crystal & method & remark & result \\
\hline
a-In17B28Se4S51 & ML-r2SCAN with HSE06's shift & a learned potential made the glass; this method failed a lab check & estimated optical band gap Eg from the Tauc plot 2.40 eV \\
GaAs(111)B (F-43m) on NiPS3(001) (C2/m) & ML-r2SCAN+rVV10 & this method failed a lab check & interfacial work of separation 0.33 J/m2 \\